Estimated by a model fitted to DFT

- wurtzite GaN [P63mc], Ge at a site normally held by Ga adjacent to interstitial Cu: ML-predicted HSE06 (remark: shallow levels aren't counted) energy of the +2/0 transition below the conduction band bottom 0.65 eV